Approximate values: calculated results with some random noise added.

Density functional theory with approximate HSE06 hybrid DFT puts the metastable transition level below conduction band (+3/+2) for a C–H defect pair (C_O–H_i) in monoclinic HfZrO4 (HZO) (Pc, no. 7, chemically ordered alloy) at about 2.9 eV.
For H at an interstitial site (H_i) in zircon-type ZrSiO4, the metastable transition level below conduction band (0/-1) expected from approximate HSE06 hybrid DFT is about 3.07 eV.
For reference, the approximate HSE06 hybrid DFT metastable transition level below conduction band (+6/+5) for a N–Sr defect pair (NO–SrHf) in monoclinic HfZrO4 (HZO) (Pc, no. 7, chemically ordered alloy) (remark: the host may rearrange around N_O–Sr_Hf(+6); N_O–Sr_Hf(+6) may not be converged) is about 4.51 eV.
Here the metastable transition level below conduction band (+2/+1) for a F–In defect pair (FO–InZn) in zincite (zinc oxide) is given by approximate HSE06 hybrid DFT as about 0.2 eV.
This section concerns a F–H defect pair (F_O–H_i) in low quartz (silica), whose metastable transition level below conduction band (+1/0) in approximate HSE06 hybrid DFT is 7.06 eV.
The predicted metastable transition level below conduction band (-1/-2) for a W–vacancy defect pair (WHf–VHf) in monoclinic hafnium oxide (remark: W_Hf–v_Hf can rearrange into a lower defect), using approximate HSE06 hybrid DFT, is about 3.8 eV.
Applied to a vacancy–H defect pair (V_Si–H_i) in beta-silicon nitride (P63/m, no. 176), approximate HSE06 hybrid DFT gives the metastable transition level below conduction band (-2/-3) as about 4.09 eV.
Checked the approximate HSE06 hybrid DFT metastable transition level below conduction band (+3/+2) for S on O's site next to Sc on Hf's site in monoclinic HfO2 (P21/c) (remark: a level of S_O–Sc_Hf may be missing) and got 3.91 eV.
Here the metastable transition level below conduction band (-1/-2) for a F–Mg defect pair (FO–MgAl) in alpha-alumina (R-3c, no. 167) is given by approximate HSE06 hybrid DFT as about 1.07 eV.
At the approximate HSE06 hybrid DFT level, the metastable transition level below conduction band (-1/-2) for Ca on Zr's site next to Ti on Zr's site in monoclinic ZrO2 (P21/c) is 3.99 eV.
The approximate HSE06 hybrid DFT value of the metastable transition level below conduction band (+3/+2) for As on N's site next to interstitial F in wurtzite GaN (P63mc) (remark: As_N–F_i can rearrange into a lower defect; the host may rearrange around As_N–F_i(+3)) is 2.70 eV.
Estimated metastable transition level below conduction band (+1/0) for an In–vacancy defect pair (InGa–VO) in beta-gallium oxide (approximate HSE06 hybrid DFT): about 2.46 eV.
According to approximate HSE06 hybrid DFT, the metastable transition level below conduction band (-1/-2) for a N–N defect pair (NS–NS) in molybdenite (molybdenum disulfide) (P63/mmc, no. 194) (remark: N_S–N_S(-2) has its parts in two layers) equals 0.73 eV.
Density functional theory with approximate HSE06 hybrid DFT puts the metastable transition level below conduction band (-1/-2) for a H–H defect pair (H_i–H_i) in cubic CaF2 (calcium fluoride) (Fm-3m, no. 225) at 4.3 eV.
The value we adopt for the approximate HSE06 hybrid DFT metastable transition level below conduction band (-2/-3) of interstitial O next to interstitial O in hexagonal La2O3 (P-3m1) is 3.21 eV.
The approximate HSE06 hybrid DFT functional places the metastable transition level below conduction band (-1/-2) for an O–vacancy defect pair (OAs–VAs) in ZB gallium arsenide (remark: O_As–v_As(-2) can rearrange into a lower defect; the host may rearrange around O_As–v_As(-2); O_As–v_As can rearrange into a lower defect) at 0.1 eV.
Q: What is the approximate HSE06 hybrid DFT metastable transition level below conduction band (+2/+1) for an O–H defect pair (O_N–H_i) in β-silicon nitride? A: 2.10 eV.
